Learned estimates of DFT results (not calculations)

We ran ML-r2SCAN+rVV10 on a learned potential's paths on Ca migration by the interstitial mechanism in CaS (Fm-3m) (charge: 2, path: the easiest) and found that its migration barrier is 0.98 eV. We ran ML-HSE06 with spin–orbit coupling on In0.75Al0.25P/Zn0.6875Mg0.3125S0.8125Te0.1875 on HgTe(001) (remark: this method failed a lab check) and found that its electron barrier from the first layer into the second is 0.16 eV.